Estimates for ideal, clean interfaces

bcc Nb(100) grown on tetragonal TaAs(101) | ML-predicted r2SCAN+rVV10 | separation work 4.09 J m-2
R3m NiS(11-20) on Cmcm SnSe(010) | ML-predicted r2SCAN+rVV10 (remark: this method failed a lab check: work of separation) | separation work 0.53 J m-2
orthorhombic TiGe2(111) grown on α-MoB(001) | ML-predicted r2SCAN+rVV10 | separation work 2.69 J m-2
tetragonal TiAl3(001) grown on B2 TiRe(100) | ML-predicted r2SCAN+rVV10 | separation work 5.1 J m-2
orthorhombic Y4C5(100) grown on rhombohedral RbYS2(0001) | ML-predicted r2SCAN+rVV10 (remark: this method failed a lab check: work of separation) | separation work 0.19 J m-2
monoclinic NbAs2(20-1) grown on double perovskite Ca3WO6(10-1) | ML-predicted r2SCAN+rVV10 (remark: this method failed a lab check: work of separation) | separation work 1.07 J m-2
cubic FeCo(110) grown on tetragonal Pd4S(100) | ML-predicted r2SCAN+rVV10 | separation work 3.5 J m-2
orthorhombic Hf3AlN(010) grown on rhombohedral Al4C3(0001) | ML-predicted r2SCAN+rVV10 (remark: this method failed a lab check: work of separation) | separation work 2.51 J m-2
R-3m Bi4Se3(0001) on Cmcm BaPdS2(110) | ML-predicted r2SCAN+rVV10 (remark: this method failed a lab check: work of separation) | separation work 0.37 J m-2
Pm-3m CuAu3(111) on P63/mmc Na3As(0001) | ML-predicted r2SCAN+rVV10 (remark: this method failed a lab check: work of separation) | separation work 1.06 J m-2
film of Cu(111) on BaF2(111) | ML-predicted r2SCAN+rVV10 (remark: this method failed a lab check: a work of adhesion's change between two substrates) | ideal work of separation (W_sep) 0.46 J m-2
cubic MgAu(100) grown on α-Ga(100) | ML-predicted r2SCAN+rVV10 | separation work 1.75 J m-2
Fm-3m HoAs(100) on Fd-3m Si(100) | ML-predicted r2SCAN+rVV10 (remark: this method failed a lab check: work of separation) | separation work 1.37 J m-2
cubic YP(100) grown on chalcopyrite MgGeAs2(001) | ML-predicted r2SCAN+rVV10 (remark: this method failed a lab check: work of separation) | separation work 1.34 J m-2
tetragonal CuGaS2(110) grown on zinc-blende ZnTe(110) | ML-predicted r2SCAN+rVV10 | separation work 0.22 J m-2
monoclinic Cu2SiS3(010) grown on orthorhombic AlO2H(100) | ML-predicted r2SCAN+rVV10 | separation work 0.29 J m-2
monoclinic YTaO4(010) grown on tetragonal HfO2(100) | ML-predicted r2SCAN+rVV10 | separation work 1.78 J m-2
film of Ca(111) on ZrC(110) | ML-predicted r2SCAN+rVV10 (remark: this method has passed no lab check, and failed one on pairs that react) | ideal work of separation (W_sep) 2.68 J m-2
cubic HfRu(100) grown on orthorhombic ScGe(111) | ML-predicted r2SCAN+rVV10 | separation work 3.72 J m-2
α-Ga(111) grown on L10 NbIr(100) | ML-predicted r2SCAN+rVV10 | separation work 3.99 J m-2
Cmcm Zr3AlN(010) on P42/mnm Ti2N(110) | ML-predicted r2SCAN+rVV10 | separation work 3.58 J m-2
film of Ta(110) on ReB2(11−20) | ML-predicted r2SCAN+rVV10 (remark: this method has passed no lab check, and failed one on pairs that react) | ideal work of separation (W_sep) 5.77 J m-2
Pt(001) on Sr-ended SrZrO3(010) (orthorhombic perovskite structure) | ML-predicted r2SCAN+rVV10 (remark: this method failed a lab check: a work of adhesion's change between two substrates) | ideal work of separation (W_sep) 1.52 J m-2
film of Na(110) on NbSi2(11−21) | ML-predicted r2SCAN+rVV10 (remark: this method has passed no lab check, and failed one on pairs that react) | ideal work of separation (W_sep) 1.31 J m-2